Properties predicted by machine learning for possibly hypothetical materials

Ba3Ni3Pt in C2/m by ML-r²SCAN => estimated band gap 0.00 eV
non-crystalline As$_{14}$Te$_{12}$Se$_{74}$ (at.%) by ML-r2SCAN+rVV10 (remark: a learned potential made the glass) => Young's modulus (Y) 13.7 GPa